{"compound": "Al2SeS4", "space_group": "I4/m", "method": "ML-r²SCAN", "highest polar longitudinal frequency [cm-1]": 524}
{"compound": "tetragonal zinc fluoride (101)/monoclinic CaGa4O7 (100)", "method": "ML-r2SCAN+rVV10", "interface dipole [eV]": 0.26}